Machine-learning estimates, not calculations

zinc telluride in #216, Cu_Zn–C_Zn center by ML-predicted HSE06 -> binding energy (positive if they attract) (C_Zn(-2) + Cu_Zn(-1) → C_Zn–Cu_Zn(-3)) -0.41 eV
monoclinic hafnium oxide in #14, In_Hf–Hf_O center by ML-estimated HSE06 -> binding energy (positive if they attract) (Hf_O(+1) + In_Hf(-1) → Hf_O–In_Hf(0)) 1.27 eV
3C-SiC in F-43m, C on Si's site next to interstitial Cu by estimated HSE06 -> binding energy (positive if they attract) (Fermi level at the valence band's top) 0.77 eV
zincblende Si0.5Ge0.5, Mg_Ge–C_Si center, modeled as an ordered alloy by ML-HSE06 -> binding energy (positive if they attract) (C_Si(0) + Mg_Ge(0) → C_Si–Mg_Ge(0)) 0.83 eV
rutile tin dioxide in #136, N_O–N_O center by estimated HSE06 -> binding energy (positive if they attract) (Fermi level at the conduction band's bottom) -0.16 eV
beta-gallium oxide, Si_Ga–Sb_Ga center by ML-predicted HSE06 -> binding energy (positive if they attract) (between neutral defects) 0.13 eV
bixbyite indium oxide, Fe_i–V_O center by ML-estimated HSE06 -> binding energy (positive if they attract) (v_O(+2) + Fe_i(+3) → v_O–Fe_i(+5)) -1.76 eV
beta-Si3N4 in P63/m, Zr on Si's site next to interstitial C by surrogate HSE06 -> binding energy (positive if they attract) (between neutral defects) 0.82 eV
diamond cubic silicon, Se_Si–Ag_Si center by ML-predicted HSE06 -> binding energy (positive if they attract) (Ag_Si(-1) + Se_Si(0) → Ag_Si–Se_Si(-1)) 2.07 eV
anatase titanium dioxide, N_O–Fe_Ti center by ML-HSE06 -> binding energy (positive if they attract) (Fe_Ti(-1) + N_O(-1) → Fe_Ti–N_O(-2)) -0.07 eV
cubic yttrium oxide in #206, C_O–Be_Y center by estimated HSE06 -> binding energy (positive if they attract) (Be_Y(-1) + C_O(+2) → Be_Y–C_O(+1)) 3.03 eV
hexagonal lanthanum oxide in #164, N_i–N_O center by ML-HSE06 -> binding energy (positive if they attract) (between neutral defects) 1.33 eV
α-quartz SiO2 in P3221, Ge on Si's site next to interstitial C by surrogate HSE06 -> binding energy (positive if they attract) (Ge_Si(0) + C_i(0) → Ge_Si–C_i(0)) 0.55 eV
ZB indium phosphide, Co_i–B_In center by ML-estimated HSE06 -> binding energy (positive if they attract) (B_In(0) + Co_i(+2) → B_In–Co_i(+2)) 0.32 eV
wurtzite GaN in P63mc, Te on N's site next to Zn on Ga's site by ML-estimated HSE06 -> binding energy (positive if they attract) (Te_N(+2) + Zn_Ga(0) → Te_N–Zn_Ga(+2)) 1.63 eV
cubic ceria, Si_Ce–N_O center by surrogate HSE06 -> binding energy (positive if they attract) (N_O(+4) + Si_Ce(0) → N_O–Si_Ce(+4)) 1.87 eV
B4 zinc oxide, S_O–As_Zn center by ML-HSE06 -> binding energy (positive if they attract) (As_Zn(+3) + S_O(0) → As_Zn–S_O(+3)) -0.01 eV
baddeleyite (zirconia), W_Zr–Ga_Zr center by estimated HSE06 -> binding energy (positive if they attract) (Ga_Zr(-1) + W_Zr(+2) → Ga_Zr–W_Zr(+1)) 0.74 eV
B1 magnesium oxide, Te_O–Al_Mg center by surrogate HSE06 -> binding energy (positive if they attract) (Al_Mg(+1) + Te_O(0) → Al_Mg–Te_O(+1)) 0.44 eV
zinc-blende GaSb in F-43m, Li on Ga's site next to N on Sb's site by ML-predicted HSE06 -> binding energy (positive if they attract) (between neutral defects) 0.71 eV
2H-WS2 in P63/mmc, interstitial Co next to interstitial Na by ML-predicted HSE06 -> binding energy (positive if they attract) (Co_i(0) + Na_i(+1) → Co_i–Na_i(+1)) -0.02 eV
diamond-cubic germanium, Sn_Ge–F_Ge center by surrogate HSE06 -> binding energy (positive if they attract) (F_Ge(+2) + Sn_Ge(0) → F_Ge–Sn_Ge(+2)) 0.61 eV
α-quartz germanium dioxide, C_O–Br_O center by estimated HSE06 -> binding energy (positive if they attract) (Fermi level at the conduction band's bottom) 2.12 eV
sapphire (alumina), K_i–Sr_Al center by ML-HSE06 -> binding energy (positive if they attract) (Sr_Al(0) + K_i(+1) → Sr_Al–K_i(+1)) 0.47 eV